Estimates for ideal, clean interfaces

SrMg2Sb2 (0001) [P-3m1] with a Tl2O (0001) [R-3m] overlayer
functional: surrogate r2SCAN+rVV10
interfacial work of separation: 0.4 J/m²

P42/mnm CrO2(100) on P4mm BaTiO3(100)
functional: surrogate r2SCAN+rVV10
remark: this method failed a lab check: work of separation
interfacial work of separation: 1.7 J/m²

AlAs (100) [F-43m] with a Ru (10-10) [P63/mmc] overlayer
functional: surrogate r2SCAN+rVV10
remark: this method failed a lab check: work of separation
interfacial work of separation: 3.3 J/m²

C (111) [Fd-3m] with a Co (0001) [P63/mmc] overlayer
functional: surrogate r2SCAN+rVV10
remark: this method failed a lab check: work of separation
interfacial work of separation: 5.5 J/m²